Estimated by a model fitted to DFT

compound  theory  remark  result
orthorhombic perovskite-structured CaZrO₃(001) covered by Bi(0001)  surrogate r²SCAN+rVV10  this method failed a lab check: a work of adhesion's change between two substrates  reversible work per unit area to separate the interface into two free surfaces 0.37 J m⁻²
orthorhombic K₂SO₄(100)/rhombohedral Ba₃P₂O₈(0001) junction  surrogate r²SCAN+rVV10  -  work per unit area to separate the interface into two free surfaces 0.69 J m⁻²
orthorhombic PtO₂(100)/hexagonal GaS(0001) junction  surrogate r²SCAN+rVV10  -  work per unit area to separate the interface into two free surfaces 0.37 J m⁻²
cubic YH₂(111)/orthorhombic Cu₃Sn(021) junction  surrogate r²SCAN+rVV10  -  work per unit area to separate the interface into two free surfaces 1.66 J m⁻²
P-62m SrP(10-10) on P63/mmc BaAgP(11-20)  surrogate r²SCAN+rVV10  -  work per unit area to separate the interface into two free surfaces 1.32 J m⁻²
tetragonal FePt(100)/rhombohedral B₁₃C₂(011̄2) junction  surrogate r²SCAN+rVV10  -  work per unit area to separate the interface into two free surfaces 4.23 J m⁻²
cubic TmIn₃(100)/hexagonal AuSn(101̄1) junction  surrogate r²SCAN+rVV10  -  work per unit area to separate the interface into two free surfaces 1.98 J m⁻²
cubic Cu₁₅Si₄(100)/tetragonal Ba₂ZrO₄(001) junction  surrogate r²SCAN+rVV10  this method failed a lab check: work of separation  work per unit area to separate the interface into two free surfaces 1.55 J m⁻²
tetragonal Ca₂ZnN₂(001)/cubic Ca₂Ta₂O₇(100) junction  surrogate r²SCAN+rVV10  -  work per unit area to separate the interface into two free surfaces 1.59 J m⁻²
CuAl2-structured Ni₂B(112) covered by La(111)  surrogate r²SCAN+rVV10  this method has passed no lab check, and failed one on pairs that react  reversible work per unit area to separate the interface into two free surfaces 3.6 J m⁻²
orthorhombic Nb₂C(100)/tetragonal Ba₂TiSi₂O₈(110) junction  surrogate r²SCAN+rVV10  this method failed a lab check: work of separation  work per unit area to separate the interface into two free surfaces 2.42 J m⁻²
hexagonal Ti(0001)/cubic HfRu(110) junction  surrogate r²SCAN+rVV10  -  work per unit area to separate the interface into two free surfaces 4.77 J m⁻²
cubic Ir(110)/cubic CaTe(100) junction  surrogate r²SCAN+rVV10  this method failed a lab check: work of separation  work per unit area to separate the interface into two free surfaces 1.91 J m⁻²
tetragonal Ti₅Te₄(110)/orthorhombic Mg₂PN₃(100) junction  surrogate r²SCAN+rVV10  this method failed a lab check: work of separation  work per unit area to separate the interface into two free surfaces 0.98 J m⁻²
P4/mmm FePt(100) on R-3m Pt2Te3(0001)  surrogate r²SCAN+rVV10  -  work per unit area to separate the interface into two free surfaces 1.61 J m⁻²
hexagonal AlN(101̄0)/tetragonal AuBr(001) junction  surrogate r²SCAN+rVV10  -  work per unit area to separate the interface into two free surfaces 0.37 J m⁻²
hexagonal Ti₃Se₄(101̄0)/rhombohedral InSe(0001) junction  surrogate r²SCAN+rVV10  this method failed a lab check: work of separation  work per unit area to separate the interface into two free surfaces 0.62 J m⁻²
R-3m KTbS2(10-14) on Fm-3m Li2Se(110)  surrogate r²SCAN+rVV10  -  work per unit area to separate the interface into two free surfaces 0.55 J m⁻²
TiO₂(110) (rutile type) covered by CuAu(101)  surrogate r²SCAN+rVV10  this method failed a lab check: a work of adhesion's change between two substrates  reversible work per unit area to separate the interface into two free surfaces 0.98 J m⁻²
tetragonal Sn(101)/monoclinic TaAs₂(201̄) junction  surrogate r²SCAN+rVV10  -  work per unit area to separate the interface into two free surfaces 1.42 J m⁻²
orthorhombic SrCaGe(001)/orthorhombic Sr₂Si(010) junction  surrogate r²SCAN+rVV10  -  work per unit area to separate the interface into two free surfaces 1.03 J m⁻²
P4/mmm TiAlN2(110) [rock salt (100)] on Fm-3m Au(100)  surrogate r²SCAN+rVV10  -  work per unit area to separate the interface into two free surfaces 1.9 J m⁻²
hexagonal ZrB₂(0001)/cubic ZrRu(111) junction  surrogate r²SCAN+rVV10  -  work per unit area to separate the interface into two free surfaces 5.36 J m⁻²
tetragonal Nb₃B₂(110)/hexagonal Pt₂Ge(101̄0) junction  surrogate r²SCAN+rVV10  -  work per unit area to separate the interface into two free surfaces 4.8 J m⁻²
tetragonal Nb₃B₂(100)/tetragonal WSi₂(001) junction  surrogate r²SCAN+rVV10  -  work per unit area to separate the interface into two free surfaces 4.74 J m⁻²
rhombohedral Zr₃O(0001)/orthorhombic Sr₂Nb₂O₇(010) junction  surrogate r²SCAN+rVV10  this method failed a lab check: work of separation  work per unit area to separate the interface into two free surfaces 2.73 J m⁻²
cubic Cs(110)/orthorhombic Co₂Si(001) junction  surrogate r²SCAN+rVV10  -  work per unit area to separate the interface into two free surfaces 1.08 J m⁻²
orthorhombic Co₂Si(100)/cubic V₃Sn(100) junction  surrogate r²SCAN+rVV10  -  work per unit area to separate the interface into two free surfaces 5.41 J m⁻²
Cmcm CaTi2O4(001) on R-3m CuCrO2(11-20)  surrogate r²SCAN+rVV10  this method failed a lab check: work of separation  work per unit area to separate the interface into two free surfaces 2.56 J m⁻²
monoclinic Sr₂Ru₃O₁₀(100)/orthorhombic NiGe(001) junction  surrogate r²SCAN+rVV10  -  work per unit area to separate the interface into two free surfaces 1.79 J m⁻²
Pm-3m YAg(110) on Fm-3m Ag(110)  surrogate r²SCAN+rVV10  -  work per unit area to separate the interface into two free surfaces 2.31 J m⁻²
rhombohedral Sb(0001)/trigonal ThCu₂P₂(101̄1) junction  surrogate r²SCAN+rVV10  this method failed a lab check: work of separation  work per unit area to separate the interface into two free surfaces 0.61 J m⁻²